Estimates for ideal, clean interfaces

Calculations on nickel monoaluminide (110) grown on cubic boron nitride (110) with surrogate r²SCAN+rVV10 (remark: this method failed a lab check: work of separation) yield an ideal work of separation of 1.41 J/m^2.
With surrogate r²SCAN+rVV10, we obtain for LiPb (11-20) grown on lanthanum oxyorthosilicate (100) (remark: this method failed a lab check: work of separation) an ideal work of separation of 0.9 J/m^2.
Calculations on NbAu2 (10-10) grown on gadolinium aluminate (110) with surrogate r²SCAN+rVV10 (remark: this method failed a lab check: work of separation) yield an ideal work of separation of 2.58 J/m^2.
Calculations on YAg (111) grown on Ag3Sn (100) with surrogate r²SCAN+rVV10 yield an ideal work of separation of 2.06 J/m^2.